Surrogate-model predictions (not simulated directly)

When monoclinic Ba₂GaSiN (space group P2₁/m, no. 11) is calculated with ML-r2SCAN+rVV10, the average LTC at 300 K excluding isotope scattering, from r2SCAN Boltzmann transport calculations is 3.3 W/(m·K).
We ran ML-r2SCAN on orthorhombic Ga₂GeO₅ (space group Cmcm, no. 63) (T = 300 K) and found that its isotope-pure lattice thermal conductivity (LTC) is 4.1 W/(m·K).
When monoclinic MgSiSbN (space group Cc, no. 9) (temperature: 300) is calculated with ML-r2SCAN+rVV10, the average LTC at 300 K excluding isotope scattering, from r2SCAN Boltzmann transport calculations is 12.7 W/(m·K).
We ran ML-r2SCAN on CaSc2Ta2WN6 (space group Cmcm) (temperature: 300) and found that its average LTC at 300 K excluding isotope scattering, from r2SCAN Boltzmann transport calculations is 34 W/(m·K).
When triclinic K₂Ca₂In₂FeC₈N₁₀ (space group P1̄, no. 2) (temperature: 300) is calculated with ML-r2SCAN, the average LTC at 300 K excluding isotope scattering, from r2SCAN Boltzmann transport calculations is 1.11 W/(m·K).
We ran ML-r2SCAN on SrBiO2Cl (space group Cmcm) and found that its average LTC at 300 K excluding isotope scattering, from r2SCAN Boltzmann transport calculations is 3.3 W/(m·K).
When monoclinic Rb₃Ac₂UTe₆ (space group C2/m, no. 12) (temperature: 300) is calculated with ML-r2SCAN+rVV10, the average LTC at 300 K excluding isotope scattering, from r2SCAN Boltzmann transport calculations is 1.90 W/(m·K).
When tetragonal Sr₃Hf₂O₇ (space group I4/mmm, no. 139) (T = 300 K) is calculated with ML-r2SCAN, the isotope-pure lattice thermal conductivity (LTC) is 2.58 W/(m·K).
When tetragonal Tl₂BaSnO₄ (space group P4̄2₁c, no. 114) (temperature: 300) is calculated with ML-r2SCAN+rVV10, the average LTC at 300 K excluding isotope scattering, from r2SCAN Boltzmann transport calculations is 0.82 W/(m·K).
We ran ML-r2SCAN+rVV10 on trigonal Sc₂Al₂Si₂Se₇S (space group P3̄1m, no. 162) (T = 300 K) and found that its isotope-pure lattice thermal conductivity (LTC) is 8.6 W/(m·K).
We ran ML-r2SCAN on trigonal aluminum carbide (space group P3̄m1, no. 164) (T = 300 K) and found that its isotope-pure lattice thermal conductivity (LTC) is 26.8 W/(m·K).
We ran ML-r2SCAN on orthorhombic CuZnF₄ (space group Cmmm, no. 65) (temperature: 300) and found that its average LTC at 300 K excluding isotope scattering, from r2SCAN Boltzmann transport calculations is 6.6 W/(m·K).